Surrogate-model predictions

According to surrogate r2SCAN, diffusion of the Lu_Ga-Va_Ga complex in cubic gallium antimonide (space group F4̄3m, no. 216) (zinc-blende, q=+3) has a migration barrier of 1.88 eV.

According to surrogate r2SCAN, Cr hopping between interstitial positions in trigonal silica (space group P3₂21, no. 154) (α-quartz, q=+1) has a migration barrier of 0.42 eV.

According to ML-r2SCAN, In hopping between interstitial positions in cubic cadmium telluride (space group F4̄3m, no. 216) (zinc-blende, q=+3) has a migration barrier of 0.99 eV.

At the ML-estimated r2SCAN level, Ti hopping between interstitial positions in cubic zinc telluride (space group F4̄3m, no. 216) (zinc-blende, q=+3) shows a migration barrier of 1.45 eV.